Estimates, from a fitted model

# ML-estimated volume per atom [Å³]; ML-estimated enthalpy of formation [eV/atom]
LiFeHUO5 11.30, -2.4
Cs2U3Se2O14 18.67, -2.5
UH10IrC4O2 9.82, -0.52
U4Si6Pt7 17.45, -0.9
ThTeAs [I4/mmm] 26.9, -1.3
U-Ag compound UAg2 20.7, 0.06
UVO3F6 15.06, -3.0
Th-In-Ag compound ThInAg 24.8, -0.37
SiTh2 [I4/mcm] 26.9, -0.62
BaU3AgSb7 28.2, -0.68
Cs3USb3 (cesium uranium antimonide) 43.6, -0.67
Li-Pu compound Li3Pu 22.8, 0.01
Th(PdP)2 17.21, -1.0
U3Si5 (uranium silicide) 18.59, -0.44
Ba2Pr0.96La0.04PaO6 17.20, -3.6
ThAg2As2O8 14.21, -1.8
Lu10U3Ge15 (lutetium uranium germanide) 21.0, -0.79
CaMg2SnPo 29.1, -0.73
ThSc2H4O9 10.45, -2.5
Au5FKO11U 14.64, -1.1
Th-Ga compound ThGa4 20.1, -0.45
NaNpCS5 23.4, -0.9
Rb6LiPa2F17 (rubidium lithium protactinium fluoride) 17.26, -3.6